Sc4Zn2Fe21B9C [R3]; ML-DFT (r2SCAN); permittivity at 633 nm (ε1) -0.3
rhombohedral Mg$_3$O$_9$Sc$_4$ [R3]; ML-DFT (r2SCAN); size of hydrostatic d 1.25 pC/N
Fe8Rh [I4/mmm]; ML-DFT (r2SCAN); vibrational free energy (298 K) 1 meV/atom
monoclinic P$_5$PdSc$_6$ [C2/m]; ML-DFT (r2SCAN); highest plasma frequency 2.67 eV